Neural-network predictions for possibly hypothetical materials (not calculations):

(001) La6Ag5Ga surface (space group Pmma, no. 51) / ML-r2SCAN / surface energy σ: 0.84 J/m²
V3Co3Ga2 (space group R3m, no. 160) / ML-r2SCAN / E_f: -0.26 eV per atom
Na2SrSnCl6 (space group R3, no. 146) / ML-HSE06 / estimated E_gap: 4.66 eV
(11-1) NiMn2Te4 surface (space group C2/m, no. 12) / ML-r2SCAN+rVV10 / electron work function: 4.99 eV
(201) CdZnIn4Sn2Sb8 surface (space group P-4, no. 81) / ML-r2SCAN+rVV10 / surface energy σ: 0.62 J/m²
Pt(111) on PbWO4(001) (scheelite structure) / ML-r2SCAN+rVV10 with HSE06 band edges / Schottky barrier to the conduction band: 2.17 eV
TiSi2(010) [Fddd] grown on SnO2(110) [P4_2/mnm] / ML-r2SCAN+rVV10 (remark: this method failed a lab check) / separation work: 2.04 J/m²
Al4SiO8 (space group C2/m), Ti on Al's site / ML-HSE06 (remark: further charges may be stable) / transition level ε(0/−) measured from the VBM: 5.83 eV
MgAlSbSe (space group Pmn21), temperature: 300 / ML-r2SCAN / isotope-pure κph at T = 300 K, averaged over directions (BTE, r2SCAN): 15.8 W/(m·K)
La2Sc4Ga4Sn2Pd3 (space group Pmm2, no. 25) / ML-HSE06 / estimated E_gap: 0.00 eV
Ca3Sn2IrS4 (space group Cmcm, no. 63) / ML-r2SCAN+rVV10 / shear modulus of elasticity: 32.9 GPa
glassy Si-Zr-B-O (cation ratio Si:Zr:B = 60:32:8) / ML-r2SCAN (remark: a learned potential made the glass) / static dielectric constant ε0: 7.23